Formula, Symmetry, System, Theory, Remark, Result
As3 Te2, P4/mmm, -, ML-r2SCAN+D3, -, E_f 0.15 eV/atom
BaF2(111)/InS(100) heterojunction, -, -, ML-r2SCAN+rVV10 with HSE06 band edges, -, valence band offset E_v(BaF2) − E_v(InS) -2.91 eV
P(010)/Bi2S3(100) heterojunction, -, -, ML-r2SCAN+rVV10 with HSE06 band edges, -, valence band offset E_v(P) − E_v(Bi2S3) 1.45 eV
"a-Si-Y-Al-O-N (cation ratio Si:Y:Al = 88:7:5, N/(N+O) = 0.14)", -, -, ML-HSE, a learned potential made the glass, predicted bandgap with tail states 4.99 eV
Cr3 Ge1 Ir1, P212121, -, ML-r²SCAN, -, bulk modulus B_0 135 GPa
YB5Si, P4mm, -, ML-r²SCAN, -, bulk modulus B_0 158 GPa
Gd3SbO3, Cc, at 300 K, ML-r²SCAN, -, isotopically pure κ_ph 2.38 W/m-K
LuN(100)/AgAlSe2(101) heterojunction, -, -, ML-r2SCAN+rVV10 with HSE06 band edges, -, valence band offset E_v(LuN) − E_v(AgAlSe2) 0.80 eV
Cu2 Mn1 O5 Pd1, Fm-3m, -, ML-GGA-PBEsol, -, bulk modulus B_0 185 GPa
In3 K1 Se3 Si1, I4132, -, ML-HSE, -, predicted electronic band gap 1.32 eV
amorphous Ge42Zn35Hf23 oxynitride with 23% N, -, -, ML-r²SCAN, a learned potential made the glass, dielectric constant κ (static) 13.7
(010)-oriented Al1 Cd1 Cu1 S3 surface, Cm, from the bulk band edges, ML-r²SCAN, -, E_vac − E_VBM 5.06 eV
K1 Na2 O4 P1, P-421c, -, ML-r²SCAN, without LO-TO splitting, highest-frequency Γ mode without LO–TO splitting 1054 1/cm
Sr₁₁Ru₂C₆N₂₂, P4₁22, Dy-on-Ru substitution, ML-HSE, further charges may be stable; 4f levels left out, (0/−) CTL above the VBM 1.18 eV
Cu1 Ga1 Se3 Zn1, Cm, point defect Si_Ga, ML-HSE, further charges may be stable, (+/0) CTL above the VBM 1.22 eV
CoNbF6, C2/c, at 300 K, ML-r2SCAN+U, -, isotopically pure κ_ph 2.39 W/m-K